a-(La2O3)0.587(HfO2)0.413 by ML-r2SCAN+rVV10 (remark: a learned potential made the glass) → density 7.00 g/cc
a-Mg-Si-O-N (cation ratio Mg:Si = 58:42, N/(N+O) = 0.43) by ML-r2SCAN+rVV10 (remark: a learned potential made the glass) → density 2.89 g/cc
a-Ge49Sb10Se41 (at.%) by ML-r2SCAN+rVV10 (remark: a learned potential made the glass) → modulus of elasticity 35.7 GPa
trigonal copper magnesium selenide CuMg2Se6 (space group P-3), neutral Cu vacancy (V_Cu), in the copper-rich limit by ML-r2SCAN+rVV10 → energy of formation 1.03 eV
Pd(111) in contact with Sr-terminated SrHfO3(101) by ML-r2SCAN+rVV10 with HSE06 band edges → barrier height ΦBn 3.27 eV
(101)-oriented tetragonal cesium lanthanum cadmium selenide CsLaCdSe3 surface (space group I4mm) by an ML model of the study of adsorption in HSE06 (starting from r2SCAN+rVV10's structures) → adsorption energy E_ads of CO calculated with the HSE06 hybrid functional -0.30 eV
monoclinic dipotassium trimolybdate (space group C2/c) by ML-r2SCAN (remark: without LO-TO splitting) → highest Γ-point phonon frequency 979 cm^-1
(101)-oriented tetragonal neodymium platinum antimonide NdPtSb2 surface (space group P4/nmm) by ML-r2SCAN → electron work function 4.51 eV